Surrogate-model predictions

estimated r2SCAN+rVV10 gives R-3m Sb(01-15) on Cmcm TaB(010) a work of separation of 3.17 J/m².
estimated r2SCAN+rVV10 gives the Sc (0001)/GaPO4 (01−12) interface (remark: this method failed a lab check: a work of adhesion's change between two substrates) a work of separation of 2.92 J/m².